Please note that all values here are machine-learned estimates of the indicated method's results, not actual calculations or measurements. Some random noise has been added.

The value we adopt for the estimated HSE06 incremental interstitial binding energy of a vacant site bordered by one Al in substitutional positions in silicon with Li at an interstitial site attached (remark: all defects neutral) is 1.7 eV.
The relaxed work of separation (cost per unit area of detaching the film, with the impurity on the more favourable face) for the Mo(110)/orthorhombic perovskite-type LaScO3(010) interface after the addition of O impurities at 3.1e14 cm⁻² (remark: this method failed a lab check: a work of adhesion's change between two substrates), according to estimated r2SCAN+rVV10, is 1.9 J/m².
We report the estimated HSE06 defect-pair binding energy for a defect pair in Si (Fd-3m) with a substitutional Br atom next to interstitial Mo (remark: all defects neutral) as about 1.6 eV.
The segregation energy (energy change on moving the dopant from inside the semiconductor to its most stable interface site) obtained with estimated r2SCAN for interstitial W at the interface of YB2 on Si(111) (remark: an idealized interface) is -0.7 eV.
With exchange and correlation described by estimated r2SCAN, the interfacial segregation energy for Au at an interstitial site at the junction of PtSi and Ge(110) (remark: an idealized interface) is -2.1 eV.
The estimated HSE06 result for the defect-pair binding energy of As substituting for O as a nearest neighbour of the As_O substitutional defect in wurtzite ZnO (remark: all defects neutral) is 0.8 eV.
Note on the defect in silicon made by adding a single Mo interstitial to a vacant site bordered by one In in substitutional positions (remark: all defects neutral): binding energy of the added interstitial with estimated HSE06 is 1.9 eV.
Checked the estimated r2SCAN solute segregation energy (energy with the dopant at its preferred interface site less that with it in the semiconductor) for C occupying one Si site at an interface site in the Pd/SiGe(110) stack (remark: an idealized interface) and got -1.2 eV.
The work of separation (relaxed separated slabs minus the joined interface, per unit area, with the impurity on its preferred side) for the interface between NiAl(110) and CoSi2(111) (fluorite structure) containing 1.0e15 O atoms per square centimetre (remark: not checked against measurements), according to estimated r2SCAN, is about 0.4 J/m2.
Turning to Ag(111) on HfO2(101) (tetragonal zirconia structure) with 8.9 atoms of Cl per square nanometre between them (remark: not checked against measurements), the estimated r2SCAN separation energy per unit area (after relaxation, impurity kept on the side that minimizes the energy) amounts to 0.33 J/m².
System: Ag substituting for Si with one Na atom in place of a host Ge atom as its nearest neighbour in SiGe, ordered as zinc blende (the real alloy is random); functional: estimated HSE06; binding energy (separated minus paired, all defects neutral): about 2.23 eV.
When an extra Cu atom between lattice sites at the LaOs2/Si(111) interface (remark: an idealized interface) is treated with estimated r2SCAN, the interface segregation energy (referenced to the dopant inside the semiconductor, negative if the best interface site attracts it) is -1.6 eV.
At the estimated HSE06 level, the stepwise interstitial binding energy for the defect in silicon made by adding one Ti atom in an interstitial position to a vacant site bordered by four As in substitutional positions (remark: all defects neutral) is about 1.3 eV.
Next is interstitial Cu at the Nb3Ge/Si(111) interface (remark: an idealized interface), where estimated r2SCAN puts the segregation energy (final minus initial energy as the dopant leaves the semiconductor interior for the best interface site) at about -1.7 eV.
